Estimated by a model fitted to DFT

Q: What does ML-predicted HSE06 give for the nitrogen–vacancy pair moving on the oxygen sublattice in monoclinic hafnium(IV) oxide (q=+1)?
A: The migration barrier is 2.34 eV.

Q: What does ML-HSE06 give for Al on Ga's site next to Te on N's site in wurtzite GaN (space group P63mc)?
A: The Eb for EF = Ev + Eg/2 (positive if bound) is 0.04 eV.

Task: estimate the ML-estimated HSE06 result for the palladium–silicon complex (Pd_Si–Si_C) in 4H-carborundum (space group P6₃mc).
Answer: Eb for neutral pair from neutral constituents (positive if bound) 1.32 eV

Q: What does ML-HSE06 give for the arsenic–yttrium complex (As_O–Y_Zr) in ordered Hf₀.₅Zr₀.₅O₂ (space group Pc) (ordered mixed crystal)?
A: The Eb for Fermi level at the host's own trapped hole's level (positive if bound) is 1.09 eV.